Estimates, from a fitted model

Columns: ML-estimated Young's modulus [GPa]; ML-estimated melting point [K]; ML-estimated volume per atom [Å³ per atom]; ML-estimated thermal conductivity [W/mK]
V0.99Ti0.01C0.97 = 451 3000 9.33 40
Al0.17V0.83N = 363 2300 8.92 13
InRhF6 = 66 1100 13.04 3.4
TiGa0.06Si1.94 = 265 1700 14.15 41
hexagonal Ti2AlC0.52N0.48 (P63/mmc, #194) = 287 2300 13.42 32
Er0.667Yb0.667Lu0.567Dy0.1001Si2O7 = 191 2200 12.63 4.1
CoB2Cr2 = 419 2000 8.96 22
AlK3Br6 = 16.6 750 33.5 0.52
InB2Pt3 = 176 1400 13.25 22
monoclinic La0.0534Yb0.667Y0.6136Er0.667Zr2O7 (C2/m, #12) = 230 2400 12.88 2.0
Zn2ScAsO6 = 160 1600 11.42 3.7
tetragonal RhDySi3 (I4mm, #107) = 156 1700 16.66 20
N3P = 83 610 12.04 21
Al2Pr5Os3 = 76 1400 23.6 2.4
Ti0.8Fe0.2 = 135 1500 15.68 15
Mn0.8Co0.2N0.97 = 186 1600 9.98 16
SnNb2N = 195 2000 15.16 23
V6Al7 = 190 1700 14.68 23
Hf0.53Zr0.47Ti2 = 106 1700 19.30 16
NbCr2VO8 = 194 1900 11.58 3.8
Hf0.38Ta0.62B2 = 537 3400 9.14 73
VTaCN = 418 2600 10.05 22
SnV2O7 = 78 1400 16.28 5.4
Ti0.82Hf0.18N = 448 3100 10.02 44